Cr3W/a-HfSiO4 interface, interfacial oxygen 4.5 nm⁻² | ML-r2SCAN (remark: a learned potential made the glass) | W_sep (unrelaxed): 1.58 J/m^2
crystalline MgNb on amorphous HfO2 | ML-r2SCAN (remark: a learned potential made the glass) | W_sep (unrelaxed): 2.54 J/m^2
LuTc/a-Al2O3 interface | ML-r2SCAN (remark: a learned potential made the glass) | W_sep (unrelaxed): 3.24 J/m^2
Mo3Ca/a-ZrO2 interface | ML-r2SCAN (remark: a learned potential made the glass) | W_sep (unrelaxed): 2.91 J/m^2